Approximate values: calculated results with some random noise added.

Estimated partition energy (inside Si0.5Ge0.5 less inside Ge) for the Si0.5Ge0.5/Ge(001) interface containing Br interstitials (1.55 × 10¹⁴ atoms per square centimeter) (remark: the alloy is an ordered stand-in) (approximate hybrid DFT (HSE06)): about -0.08 eV.
Density functional theory with approximate hybrid DFT (HSE06) puts the transition level below conduction band (+1/0) for a vacancy of In next to a vacancy of P in zinc-blende InP (F-43m) at about 0.54 eV.
Approximate DFT (r2SCAN) | thallium substituted for germanium or silicon at the interface of Si0.5Ge0.5 grown on Si(111) (1.95 × 10¹⁴ atoms per square centimeter) (remark: the alloy is an ordered stand-in) | energy relative to the main interface site (in place of Si, in the interior of Si0.5Ge0.5) | 0.0 eV
With approximate hybrid DFT (HSE06), the segregation energy (from the interior of Si) for B in place of Ge or Si at the interface of Si0.5Ge0.5 on Si(110) (1.19×10¹⁴ per cm²) (remark: the alloy is an ordered stand-in) is about -0.25 eV.
This section concerns the ZrSiTe/1L WSSe (Se side down) contact (remark: this method failed a lab check: a barrier's change between two contacts, against spectra), whose electron barrier in approximate r²SCAN+rVV10 with HSE06 band edges is about 2.19 eV.
Approximate hybrid DFT (HSE06) | a pair made of C substituting for O and an O vacancy in ordered Hf0.5Zr0.5O2 (No. 7, chemically ordered alloy) | metastable transition level below conduction band (+5/+4) | about 3.2 eV
The predicted vacancy formation energy for diffusion of Ni-site Sn via Ni vacancies in nickel (Ni), using approximate DFT (r2SCAN), is 1.15 eV.
[approximate hybrid DFT (HSE06)] The binding energy (positive if they attract) (Fermi level at the valence band's top) for As on Si's site next to interstitial N in 4H-SiC (P63mc) (remark: N_i can rearrange into a lower defect) is -1.16 eV.
As for a Zr3In/3C-SiC(001) Schottky contact (remark: this method failed its lab check), the hole barrier with approximate r²SCAN with HSE06 band edges comes out at 2.32 eV.
With the approximate DFT (r2SCAN) functional, the top of the highest hop in which the guest moves for Au migration by the vacancy mechanism in W (Im-3m, bcc, on W's site, paired with a vacancy of W) works out to 0.43 eV.
Applied to a-Ti0.50Si0.50/Si (contact sample 3, dopant: As_Si, plane 5, site 1, NN: 4 Si), approximate HSE06 with spin–orbit coupling gives the shift of the electron barrier as about -0.60 eV.
The approximate hybrid DFT (HSE06) prediction for the transition level above valence band (+2/0) of a pair made of F substituting for O and a N vacancy in disilicon dinitride oxide (Si2N2O) (No. 36) (remark: F_O–v_N(0) can rearrange into a lower defect; F_O–v_N can rearrange into a lower defect) is about 2.33 eV.
